These calculated values have been blurred a little, so none is exact

| formula | system | theory | result |
|---|---|---|---|
| monoclinic HfO2 | In substituting for Hf paired with Zr at a Hf site | approximate HSE06 | ε(0/-1) referenced to the valence band edge 0.03 eV |
| 3C-SiC | vacancy left by a missing Si atom and substitutional N on the C site on neighbouring sites | approximate HSE06 | E(+1/0) − E_VBM 0.19 eV |